These calculated values have been blurred a little, so none is exact.

Going by approximate r²SCAN, the (3+/2+) defect level above the top of the valence band for F on O's site next to a vacancy of O in cubic Sc2O3 (Ia-3) should be 2.20 eV.
We consider Li on Ga's site next to interstitial H in wurtzite GaN (P63mc), for which the approximate HSE (+/0) defect level above the top of the valence band is about 0.6 eV.
Approximate r²SCAN puts the (2+/0) defect level above the top of the valence band for O_As-Te_As in AlAs (remark: the host may rearrange around O_As–Te_As(0)) at about 0.47 eV.
For Ge_Al-O_N in AlN, the (0/2-) defect level above the top of the valence band at the approximate PBE0 level of theory is about 5.9 eV.
Going by approximate PBE0, the (0/2-) defect level above the top of the valence band for Ga_Al-Ga_Al in sapphire (Al₂O₃) (remark: some electrons of Ga_Al–Ga_Al(-2) may be the host's own) should be 7.88 eV.
For a system consisting of Sc_Si-Oᵢ in 4H-SiC (P6₃mc, no. 186), the approximate HSE (0/-) defect level above the top of the valence band is 1.0 eV.
Question: For P_Si-Y_Hf in hafnon (HfSiO₄) (remark: some electrons of P_Si–Y_Hf(-4) may be the host's own; P_Si–Y_Hf(-4) may not be converged), what is the (2-/4-) defect level above the top of the valence band in approximate r²SCAN? Answer: 6.1 eV.
The entry for a La_Hf center in polar orthorhombic HfO₂ (Pca2₁, no. 29) records the approximate HSE (0/-) defect level above the top of the valence band as 0.32 eV.
The approximate PBE0 prediction for the (2+/+) defect level above the top of the valence band of In on Hf's site next to interstitial Cu in monoclinic HfO2 (P21/c) is 0.94 eV.
According to approximate PBE0, the (0/-) defect level above the top of the valence band for Li_Ga-Sn_Ga in β-Ga₂O₃ equals about 1.45 eV.
Question: For Al_Ti-N_O in anatase (TiO₂), what is the (+/2-) defect level above the top of the valence band in approximate HSE? Answer: 2.33 eV.
In the approximate HSE description of Ti_Hf-Zr_Hf in baddeleyite-type HfO₂, the (0/-) defect level above the top of the valence band is 3.97 eV.
